Machine-learning estimates, not calculations

| Formula | Space group | Case | Theory | Remark | Result |
|---|---|---|---|---|---|
| HfO2 | Pca21 | interstitial Cr next to interstitial Ni | ML-estimated HSE06 | shallow levels aren't counted | donor level (0/1+) above E_v 3.73 eV |
| cubic In2O3 | - | Ti atom occupying an In lattice site neighboring a W atom occupying an In lattice site (Ti_In–W_In) | ML-estimated HSE06 | - | E_bind for (Ti_In–W_In)[4+] from Ti_In[1+] + W_In[3+] (positive means attraction) -0.75 eV |
| CuAu-I ordered InGaAs2 | - | Si atom occupying an In lattice site neighboring interstitial K (Si_In–K_i), alloy with ordered site occupancy | estimated HSE06 | - | E_bind for (Si_In–K_i)[2+] from Si_In[1+] + K_i[1+] (positive means attraction) -0.34 eV |
| hexagonal La2O3 | - | Ca atom occupying a La lattice site neighboring a Mg atom occupying a La lattice site (Ca_La–Mg_La) | ML-estimated HSE06 | shallow levels aren't counted | transition level (2-/0) above E_v 1.01 eV |